Surrogate-model predictions

| Formula | Method | Remark | Work of separation [J/m²] |
|---|---|---|---|
| Li(110) bonded to C(110) (diamond type) | ML-estimated r2SCAN+rVV10 | this method failed its lab check | 2.53 |